Learned estimates of DFT results for real and hypothetical materials (not calculations):

[ML-r²SCAN+rVV10 and r²SCAN] Ba2BiInO5 [Cmc21, orthorhombic]: C12 = 56 GPa
[ML-r²SCAN] LaCrGa3Sn3 [P4/n, tetragonal]: C12 = 38 GPa
[ML-r²SCAN+rVV10] C14H9Cu2N5S2 [C2, monoclinic]: C12 = 15 GPa
[ML-r²SCAN] Zr3Mn2FePd3Pt3 [I4/mmm, tetragonal]: C12 = 142 GPa
[ML-r²SCAN] DyHf2In4 [I4/mmm]: C12 = 78 GPa
[ML-r²SCAN+rVV10] Eu2PBr [R-3m, rhombohedral]: C12 = 20 GPa
[ML-r²SCAN+rVV10] SbTe2 [P-1]: C12 = 15 GPa
[ML-r²SCAN] LaSi3SnGe2Pd4 [P-3m1, trigonal]: C12 = 95 GPa
[ML-r²SCAN] Ca5Rh4Ga [P4/mmm, tetragonal]: C12 = 44 GPa
[ML-r²SCAN] Ca2InSn2 [C2/m, monoclinic]: C12 = 35 GPa
[ML-r²SCAN] ZnIr2In2 [I4/mmm, tetragonal]: C12 = 108 GPa
[ML-r²SCAN+rVV10] CrHf3Se8 [R-3m, rhombohedral]: C12 = 30 GPa
[ML-r²SCAN] Be2Ga3Ni3Se5 [I4/mmm, tetragonal]: C12 = 44 GPa
[ML-r²SCAN] Y2Sc3Cu2 [C2/m, monoclinic]: C12 = 44 GPa
[ML-r²SCAN] Ra2AgInO4 [P4/mmm, tetragonal]: C12 = 65 GPa
[ML-r²SCAN] Y12Ni6Si [Im-3, cubic]: C12 = 43 GPa
[ML-r²SCAN] Ru8Au [Im-3m]: C12 = 183 GPa
[ML-r²SCAN] TaAuGa2 [P4/mmm, tetragonal]: C12 = 133 GPa
[ML-r²SCAN+rVV10] Mo12H6O2Br4 [C2, monoclinic]: C12 = 35 GPa
[ML-r²SCAN] Pd3HfFe8 [R3m, rhombohedral]: C12 = 124 GPa
[ML-r²SCAN] ZrTi5Fe6 [Cmmm]: C12 = 93 GPa
[ML-r²SCAN] Y3Cr2InRh3 [P42/mmc, tetragonal]: C12 = 77 GPa
[ML-r²SCAN] ZnGeTe [Pca21, orthorhombic]: C12 = 32 GPa
[ML-r²SCAN] ScHfIrAl [F-43m, cubic]: C12 = 137 GPa
[ML-r²SCAN+rVV10] Ti2AsS2 [P2/m, monoclinic]: C12 = 36 GPa
[ML-r²SCAN] Ca15Ga7Cu6As23Pd28 [Cmcm]: C12 = 73 GPa
[ML-r²SCAN] Sr2Zr9Al9Ge6Ru [P-62m]: C12 = 66 GPa
[ML-r²SCAN] Th4Ga4SiTe3 [P-4m2, tetragonal]: C12 = 49 GPa
[ML-r²SCAN] Ge2Pd3Pt [Pmm2, orthorhombic]: C12 = 148 GPa
[ML-r²SCAN] Ca2NiLi3Zn4 [P-4m2]: C12 = 36 GPa
[ML-r²SCAN] CaRuSbO6 [P42nm, tetragonal]: C12 = 167 GPa
[ML-r²SCAN] Sr9Zn6Te5O30 [R-3, rhombohedral]: C12 = 92 GPa